Values estimated by a neural network for materials that may not exist (not first-principles results):

| formula | symmetry | system | method | remark | result |
|---|---|---|---|---|---|
| DyCu₂Mg₃ | P6/mmm | - | ML-r2SCAN | - | ρ(300 K) 18.6 micro-ohm cm |
| Fe₂Rh₂H | Cmce | (101) surface plane | ML-r2SCAN | - | specific surface energy 1.85 J m⁻² |
| TlRb2CaBr5 | I4/mcm | - | ML-r2SCAN+U+rVV10 | - | heat of formation -1.85 eV/atom |
| Tm2CoAl8 | P4/mmm | - | ML-r2SCAN | - | bare plasma frequency ω_pl 4.61 eV |
| Cs₄U₂SeSBr₁₀ | P1 | - | ML-r2SCAN+U+rVV10 | - | effective mass of electrons 15.6 m_0 |
| Ca₄Cu₅Si₂Ir₄ | C2/m | - | ML-r2SCAN | - | heat of formation -0.47 eV/atom |
| Co₃PbSnS₂ | R3̄m | - | ML-PBEsol | - | ρ(300 K) 73 micro-ohm cm |
| LaSc₂Cu | P4/mmm | - | ML-r2SCAN | - | heat of formation -0.06 eV/atom |
| YS in contact with GaN(101̄0) | - | - | ML-r2SCAN with HSE06 band edges | this method failed a lab check | barrier height Φ_Bn 0.85 eV |
| crystalline Ti3ScN4 on amorphous HfO2 | - | - | ML-r2SCAN | a learned potential made the glass; this method failed a lab check | metal gate effective work function 3.66 eV |
| Rb2LiBO3 | C2 | - | ML-HSE06 | - | predicted bandgap 5.13 eV |
| trigonal SrMg₂As₂(0001) with a trigonal La₂O₃(011̄1) overlayer | - | - | ML-r2SCAN+rVV10 with HSE06 band edges | - | valence band offset E_v(La₂O₃) − E_v(SrMg₂As₂) -2.85 eV |
| Sc₂Se₃ (scandium(III) selenide) | Fddd | interstitial Al atom (Alᵢ) | an ML model of the study of a defect (r2SCAN, against HSE06's band edges) | further charges may be stable | defect formation enthalpy at mid-gap E_F under the growth conditions most favourable to the defect -0.62 eV |
| TiV₇Se₁₆ | Pm | - | ML-r2SCAN | - | heat of formation -0.88 eV/atom |
| Co₂(SeO₃)Ba₂ | Pnma | - | ML-r2SCAN | - | static dielectric constant κ 15.6 |
| Ca₂BN₂H | P2₁/m | (010) surface plane, from the bulk band edges | ML-HSE06 | - | valence band maximum below the vacuum level 4.59 eV |
| interface of Mg₀.₁₂₅Cd₀.₁₈₇₅Zn₀.₆₈₇₅O with Zn₀.₇₅Cd₀.₂₅O, (101̄0) orientation, at the in-plane lattice constant of ZnO | - | - | ML-HSE06 + SOC | this method failed a lab check | conduction band offset E_c(Cd₀.₂₅Zn₀.₇₅O) − E_c(Mg₀.₁₂₅Cd₀.₁₈₇₅Zn₀.₆₈₇₅O) -0.27 eV |
| ordered Mg₂Al₀.₇₅Ga₀.₂₅Se₃ | Cm | - | ML-r2SCAN | - | shear modulus of elasticity 17.5 GPa |
| Rb₂Cr₂O₇ (rubidium dichromate) | P4̄2₁m | - | ML-r2SCAN, quasi-harmonic to first order | - | α_V/3 at room temperature (r2SCAN) 24.5 ppm/K |
| amorphous As21Te79 | - | - | ML-r2SCAN+rVV10 | a learned potential made the glass | tensile modulus 18.8 GPa |
| Sb₃As₉OsO₂₀ | R3 | - | ML-r2SCAN | - | predicted bandgap 1.82 eV |
| Tc₂CuB₂ | Immm | - | ML-r2SCAN | - | bare plasma frequency ω_pl 4.63 eV |
| Rb₄Mg₃Be₃Te₈ | I222 | (001) surface plane | ML-r2SCAN+rVV10 | - | specific surface energy 0.34 J m⁻² |
| Y₂O₂Te (yttrium oxytelluride) | P6₃/mmc | - | ML-r2SCAN | - | effective mass of electrons 0.62 m_0 |